# ML estimates for possibly hypothetical materials

| formula | symmetry | case | method | result |
|---|---|---|---|---|
| cubic Gd3GeTe | Pm-3m | (110) facet | ML-r2SCAN | workfunction 2.87 eV |
| TiPt3 on Ge(110) | - | - | ML-r2SCAN | γ_int 0.51 J m⁻² |